Machine-learning estimates, not calculations

We ran ML-predicted HSE06 on interstitially diffusing Ga in the +3 charge state in rutile GeO2 and found that its hopping barrier for long-range diffusion is 0.28 eV.
When the Ge interstitial in charge state +2 in monoclinic ZrO2 is calculated with ML-predicted r2SCAN, the migration energy is 2.94 eV.
We ran ML-estimated r2SCAN on Ta substituting Zn and migrating via a Zn vacancy with charge -1 in ZnSe (F-43m) (zinc-blende) and found that its long-range migration barrier is 1.67 eV.
When the -2 state of vacancy-mediated Zn_Si (V_Si partner) in 4H-SiC is calculated with surrogate r2SCAN, the energy barrier for diffusion (excluding formation) is 3.75 eV.
We ran ML-estimated r2SCAN on Cd_i carrying total charge 0 in HfO2 (P21/c) (monoclinic) and found that its kinetic barrier to long-range diffusion is 2.2 eV.